ML-HSE06 predicts that Cd2(TeO4)(OH)2 [C2/c] has an estimated E_gap of 3.24 eV.